Learned estimates of DFT results for real and hypothetical materials (not simulated directly)

When the NiAl(110)–PbO(001) (litharge structure) interface is calculated with ML-r2SCAN+rVV10 (remark: this method failed a lab check), the work of separation is 0.55 J/m².
When the Co(0001)–SiC(110) (zinc blende structure) interface is calculated with ML-r2SCAN+rVV10 (remark: this method failed a lab check), the work of separation is 3.54 J/m².
We ran ML-r2SCAN+rVV10 on the Cu3Au(111)–Si3N4(10−10) (β-silicon nitride structure) interface (remark: this method failed a lab check) and found that its work of separation is 1.81 J/m².
When the Al(001)–SiO2(0001) (quartz structure) interface is calculated with ML-r2SCAN+rVV10 (remark: this method failed a lab check), the work of separation is 0.21 J/m².
We ran ML-r2SCAN+rVV10 on the Ta(110)–Ta-terminated TaN(0001) (tungsten carbide structure) interface (remark: this method failed a lab check) and found that its work of separation is 5.82 J/m².
We ran ML-r2SCAN+rVV10 on CuZn(110) on Y-ended YB2(11−21) (aluminium diboride structure) (remark: this method failed a lab check) and found that its work of separation is 2.27 J/m².
We ran ML-r2SCAN+rVV10 on the NiAl(110)–MoO2(−101) (tugarinovite structure) interface (remark: this method failed a lab check) and found that its work of separation is 1.43 J/m².
When the Pb(111)–WSi2(001) (molybdenum disilicide structure) interface is calculated with ML-r2SCAN+rVV10 (remark: this method failed a lab check), the work of separation is 1.46 J/m².